Estimates, from a fitted model

Columns: ML-estimated mean atomic volume [Å³]; ML-estimated enthalpy of formation [eV/atom]
Ba3AuO4: 18.80 -2.30
CrK3F7: 15.60 -2.97
Yb2Te: 31.6 -1.24
Hg4Co: 21.1 0.07
Nb2Se9Sr3: 26.0 -1.36
TlAs5: 25.3 0.02
Tm9Co10Ge10: 16.92 -0.71
Gd0.92Ir0.08: 32.0 -0.22
Lu0.8Gd1.2O3: 14.71 -3.83
Zn6Gd2Sb4S15: 22.5 -0.94
Na2Sm1.96Tm0.04Ti3O10: 12.09 -3.27
SiCI3F3 (C2/m): 28.7 -1.23
In5Zn2: 23.1 -0.03
InK2CsP2 (Ibam): 32.7 -0.55
Zn2TeI2O3: 23.3 -1.18
ReZrSr2O6: 13.18 -2.97
AgC5O5N4H4F: 11.11 -0.54
La0.7Nd0.3N0.94: 18.07 -1.60
SbC3S3O12F3: 14.52 -1.31
CdF3: 14.13 -1.91
Gd2Sr2Si4O13: 13.00 -3.47
Sb2Si2Pb2O9: 15.57 -2.06
Ni3ErNd3C7: 13.34 -0.42
YbCuS2O8: 12.49 -1.97
In2Sc: 22.6 -0.50
SnNiNd2S5: 21.1 -1.49
ZrNa2CO5: 12.56 -2.53
InNaRb2Br6: 33.4 -1.65
AuGePr: 22.4 -0.85
Co0.99S0.01TeO3: 12.51 -1.22
GaK3As2S8 (C2/c): 26.8 -0.81
Ga2K2Se7: 28.8 -0.81